Values estimated by a neural network for possibly hypothetical materials.

ML-HSE06+SOC run on Si–Ge0.53125Si0.46875 heterointerface on a (110) Si0.5Ge0.5 substrate finished: predicted first layer's gap = 0.96 eV